Estimates from a network trained on simulations for real and hypothetical materials (not calculations):

ML-r2SCAN+rVV10 run on C23H28NO3P (space group P1) finished: B0 = 11 GPa